# Learned estimates of DFT results for known or invented materials

Pm-3m YMg(100) on I4/mmm K2HgO2(001) was studied in ML-r2SCAN+rVV10 with HSE06 band edges (remark: this method failed a lab check), where its Schottky barrier Φ_p equals 2.40 eV.